Machine-learning estimates for real and hypothetical materials:

When a dilute Pt solute in Zn (#217) is calculated with ML-DFT-r2SCAN, the enthalpy of solution from the pure element is -1.02 eV.

When YAl3N4 (#220) (temperature: 300) is calculated with ML-DFT-r2SCAN, the isotopically pure average lattice thermal conductivity at 300 K (r2SCAN, BTE) is 29.2 W/m·K.

We ran ML-r2SCAN+U on Rb3Mn2BF13 (#166) (remark: without LO-TO splitting) and found that its highest optical phonon frequency at Γ is 998 cm-1.

When the (001) face of Zr2NiSb3 (#115) is calculated with ML-r2SCAN+rVV10, the E_vac − EF is 4.84 eV.

When amorphous Sn-Zr-Mg-O (cation ratio Sn:Zr:Mg = 63:30:7) is calculated with ML-r2SCAN with HSE06's shift (remark: a learned potential made the glass; this method failed a lab check), the estimated Tauc gap is 3.33 eV.

We ran ML-r2SCAN with HSE06 band edges on H vacancy in Cs4Ba3H10 (Cmce) (remark: further charges may be stable) and found that its acceptor ionization energy (−1/0) is 3.56 eV.

When Sr on Ag's site in Ag24AsP7Se32 (Cm) is calculated with ML-r2SCAN+rVV10 with HSE06 band edges (remark: further charges may be stable), the ε(0/+1) − Ev is 1.10 eV.

We ran an ML model of a dielectric-dependent hybrid with spin–orbit coupling on SrZr0.75Ge0.25O3/LaScO3, coherently strained to (001)-oriented PrScO3 (remark: this method failed a lab check) and found that its ΔEv (first layer relative to the second layer) is -0.47 eV.

We ran an ML model of a dielectric-dependent hybrid with spin–orbit coupling on LaGa0.75In0.25O3/CaZrO3, coherently strained to (001)-oriented SrZr0.5Hf0.5O3 (remark: this method failed a lab check) and found that its ΔEc (second layer relative to the first layer) is 0.47 eV.

We ran ML-DFT-r2SCAN on InCuO4 (#30) (absolute temperature 300 K) and found that its isotopically pure lattice thermal conductivity is 11.0 W/m·K.

We ran an ML model of a dielectric-dependent hybrid with spin–orbit coupling on Ba0.5Sr0.5Sn0.25Ge0.75O3/Sr0.5Pb0.5HfO3 on GdScO3(001) (remark: this method failed a lab check) and found that its ΔEv (first layer relative to the second layer) is -0.91 eV.

We ran ML-DFT-HSE06 on Rb2BaU2S7 (#139) and found that its estimated band gap Eg is 2.05 eV.

We ran ML-r2SCAN with hybrid band edges on amorphous Dy0.9Zr0.1O1.55 on monolayer MoS2 (remark: a learned potential made the glass; this method failed a lab check; 4f levels left out) and found that its conduction-edge offset (insulator minus the semiconductor) is 3.32 eV.

We ran ML-r2SCAN+rVV10 with HSE06 band edges on the HfN(100)/single-layer WSi2N4 contact (remark: this method failed a lab check) and found that its ΦBn is -0.02 eV.

We ran ML-DFT-r2SCAN on the (001) face of Hf2Mn2In3Cu4 (#72) and found that its E_vac − EF is 4.24 eV.

When the (010) face of AuGe2Te2 (#15) is calculated with an ML model of the study of adsorption in HSE06+D4 (starting from r2SCAN's structures), the fluorine adsorption energy E_ads at the HSE06-D4 level is -0.20 eV.

We ran ML-DD-r2SCANH with spin-orbit coupling on Lu2ZrSe5 (C2/m) and found that its estimated band gap Eg is 1.71 eV.

When Ba3Mn2O8 (#166) is calculated with ML-PBEsol+U (remark: without LO-TO splitting), the highest optical phonon frequency at Γ is 830 cm-1.

We ran ML-r2SCAN with HSE06 band edges on a fluorine substitutional on oxygen (F_{O}) in SrNb2O4 (#57) (at the chemical potential limit most favorable to the defect) (remark: further charges may be stable) and found that its defect formation enthalpy with the Fermi energy at midgap is 1.63 eV.

When a nitrogen substitutional on oxygen (N_{O}) in Ba3SiO5 (#140) is calculated with ML-DFT-HSE06 (remark: further charges may be stable), the acceptor ionization energy (−1/0) is 1.49 eV.

When the neutral phosphorus vacancy (V_{P}) in CaCrP4O12 (#15) (at the P-rich extreme) is calculated with ML-DFT-r2SCAN, the E_form is 5.27 eV.

When amorphous aluminum-tin-sulfur (25 at.% Al, 21 at.% Sn and 54 at.% S) is calculated with ML-r2SCAN+rVV10 (remark: a learned potential made the glass), the E is 39.9 GPa.

When CuAu2F8 (P-1) is calculated with ML-r2SCAN+U (remark: without LO-TO splitting), the highest optical phonon frequency at Γ is 621 cm-1.

When the (110) surface of CuGaS2 (I-42d) is calculated with an ML model of the study of adsorption in HSE06 (starting from r2SCAN's structures), the DFT-HSE06 adsorption energy of atomic hydrogen is 0.54 eV.